Estimated by a model fitted to DFT

estimated r²SCAN+rVV10 run on bcc W(110)/chalcopyrite CuBS2(101) interface (remark: this method failed a lab check: work of separation) finished: work of interfacial separation = 2.9 J m⁻²
estimated r²SCAN+rVV10 run on P42/n Ag4SiO4(111) on P3121 BeF2(10-10) finished: work of interfacial separation = 0.9 J m⁻²
estimated r²SCAN+rVV10 run on SiC(10−10) (4H structure)–TiN(001) interface (remark: this method failed its lab check) finished: work of separation (WoS) = 2.2 J m⁻²
estimated r²SCAN+rVV10 run on L12 ThRh3(100)/monoclinic CuAl(001) interface finished: work of interfacial separation = 5.7 J m⁻²
estimated r²SCAN+rVV10 run on cubic YB12(111)/hexagonal BeO(0001)A interface (remark: this method failed a lab check: work of separation) finished: work of interfacial separation = 3.2 J m⁻²
estimated r²SCAN+rVV10 run on Nb(110) on WO2(100) (tugarinovite structure) (remark: this method has passed no lab check, and failed one on pairs that react) finished: work of separation (WoS) = 3 J m⁻²
estimated r²SCAN+rVV10 run on tetragonal Pt3Ge(112)/fluorite CaF2(110) interface (remark: this method failed a lab check: work of separation) finished: work of interfacial separation = 0.8 J m⁻²
estimated r²SCAN+rVV10 run on Fm-3m AcH2(110) on Pnma SrGd2O4(001) (remark: this method failed a lab check: work of separation) finished: work of interfacial separation = 1.1 J m⁻²
estimated r²SCAN+rVV10 run on Pmmn Cu3Ge(001) on Fd-3m C(111) (remark: this method failed a lab check: work of separation) finished: work of interfacial separation = 4.1 J m⁻²
estimated r²SCAN+rVV10 run on rhombohedral HgIn(01-12)/rhombohedral NaBiO3(0001) interface (remark: this method failed a lab check: work of separation) finished: work of interfacial separation = 1.3 J m⁻²
estimated r²SCAN+rVV10 run on hexagonal Nb2GaC(10-10)/rhombohedral Y2C(0001) interface finished: work of interfacial separation = 1.8 J m⁻²
estimated r²SCAN+rVV10 run on tetragonal FePt(001)/C15 NdPt2(100) interface finished: work of interfacial separation = 4.1 J m⁻²